Calculated results with some random noise added

1. α-gallium nitride, In_Ga–Mg_Ga pair: approximate HSE06 hybrid DFT (remark: a level of In_Ga–Mg_Ga(0) may be missing) association energy (neutral pair from neutral constituents, > 0 is attractive) -0.08 eV
2. ferroelectric orthorhombic hafnium oxide, Ta_Hf–Y_Hf pair: approximate HSE06 hybrid DFT (remark: some electrons of Ta_Hf–Y_Hf(-5) may be the host's own; Ta_Hf–Y_Hf(-5) may not be converged; some electrons of Ta_Hf(-4) may be the host's own) association energy (Ta_Hf′′′′ + Y_Hf′ -> (Ta_Hf-Y_Hf)′′′′′, > 0 is attractive) -0.44 eV
3. 4H-silicon carbide, substitutional Mg on the Si site paired with substitutional vanadium on the Si site: approximate HSE06 hybrid DFT association energy (Mg_Si′ + vanadium_Si× -> (Mg_Si-vanadium_Si)′, > 0 is attractive) 1.21 eV
4. beta-Ga2O3 (space group C2/m), Al on Ga's site next to Mg on Ga's site: approximate HSE06 hybrid DFT association energy (Al_Ga× + Mg_Ga′ -> (Al_Ga-Mg_Ga)′, > 0 is attractive) 0.26 eV
5. monoclinic ZrO2 (space group P21/c), C on O's site next to interstitial H: approximate HSE06 hybrid DFT association energy (C_O′′ + H_i′ -> (C_O-H_i)′′′, > 0 is attractive) -0.93 eV
6. diamond cubic Si (space group Fd-3m), S on Si's site next to Sb on Si's site: approximate HSE06 hybrid DFT association energy (S_Si× + Sb_Si• + e⁻ -> (S_Si-Sb_Si)×, > 0 is attractive) 1.19 eV
7. α-alumina (space group R-3c), Ti_Al–H_i pair: approximate HSE06 hybrid DFT association energy (Fermi level in the middle of the gap, > 0 is attractive) -0.21 eV
8. wurtzite aluminum nitride (space group P63mc), C_N–Zn_Al pair: approximate HSE06 hybrid DFT (remark: C_N–Zn_Al(+3) has rearranged away from the named sites) (0/3+) defect level above the top of the valence band 1.47 eV
9. diamond (carbon), P_C–V_C pair: approximate HSE06 hybrid DFT association energy (P_C• + V_C′ -> (P_C-V_C)×, > 0 is attractive) 5.9 eV
10. zinc-blende gallium phosphide (space group F-43m), V_P–H_i pair: approximate HSE06 hybrid DFT (remark: v_P–H_i(-2) can rearrange into a lower defect; v_P–H_i can rearrange into a lower defect) (2-/-) defect level above the top of the valence band 1.27 eV